Estimated by a model fitted to DFT

{"formula": "P6/mmm SrAg5(10-10) on R-3 CaSnO3(01-12)", "xc": "surrogate r²SCAN+rVV10", "remark": "this method failed a lab check: work of separation", "interface separation energy [J/m2]": 1.58}